Approximate values: calculated results with some random noise added.

The approximate r2SCAN+rVV10 data give the work of separation without relaxation for monolayer ZrSe2 on Rh(100) as about 1.5 J m-2.
In approximate r2SCAN, the interface segregation energy E<sub>seg</sub> with respect to bulk Si associated with the Ge/Si(001) heterojunction with F incorporated interstitially at the interface (0.84×10¹⁴ atoms/cm²) is -0.30 eV.
[approximate r2SCAN] The E(d = 3.79 Å) − E(nearest pair) for q = +1 (lowest found) for a missing O atom next to Ag substituting for Zn in B4 zinc oxide is 0.99 eV.
Method: approximate HSE06; property: ΔE<sub>seg</sub> (In<sub>0.5</sub>Ga<sub>0.5</sub>As bulk → interface); structure: Sc substituting for Al, Ga or In at the In<sub>0.5</sub>Al<sub>0.5</sub>As/In<sub>0.5</sub>Ga<sub>0.5</sub>As(001) interface (1.44×10¹⁴ atoms/cm²); value: -0.05 eV.
The three-dimensional migration energy that approximate HSE06 assigns to migration of the Be interstitial in Y<sub>2</sub>O<sub>3</sub> (yttrium oxide) (No. 206, bixbyite, q = +2) is about 1.54 eV.
Within approximate r2SCAN+rVV10, the ideal work of separation (W<sub>sep</sub>) for I4/mmm Bi2O2Se(101) on P-3m1 MgAl2C2(0001) comes to about 0.9 J m-2.
For reference, the approximate r2SCAN free energy change per solute atom on segregation from the bulk to grain boundaries for Pt in Ru at 900 K is -0.40 eV.
When Al incorporated on Ge or Si sites at the boundary between the Si<sub>0.5</sub>Ge<sub>0.5</sub> layer and the underlying Si(111) (1.95×10¹⁴ atoms/cm²) (remark: the alloy is an ordered stand-in) is treated with approximate r2SCAN, the ΔE<sub>seg</sub> (Si<sub>0.5</sub>Ge<sub>0.5</sub> bulk → interface) is about 0.0 eV.
The approximate r2SCAN+rVV10 number for the ideal work of separation (W<sub>sep</sub>) of Im-3m Nb(110) on Pm-3m RbHgF3(110) (remark: this method failed a lab check: work of separation) is about 3.0 J m-2.
In the approximate HSE06 description of Mg substituting for Si next to Al substituting for Si in low quartz (silica) (remark: the host may rearrange around Al_Si–Mg_Si(0); the host may rearrange around Mg_Si(0)), the binding energy (positive if bound) for neutral pair from neutral constituents is 1.9 eV.
Entry for migration of the Ni interstitial in Y<sub>2</sub>O<sub>3</sub> (yttrium oxide) (No. 206, bixbyite, q = +2, unpaired electrons: 2): approximate r2SCAN three-dimensional migration energy = 0.7 eV.
Within approximate HSE06, the binding energy (positive if bound) for Mg<sub>Ga</sub>′ + N<sub>P</sub><sup>×</sup> -> (Mg<sub>Ga</sub>-N<sub>P</sub>)′ for Mg on Ga's site next to N on P's site in zinc-blende GaP (F-43m) comes to about 0.92 eV.
